# Neural-network predictions for known or invented materials

When MgMoO4 in P-1, triclinic is calculated with ML-r²SCAN, the shear modulus μ is 34.4 GPa.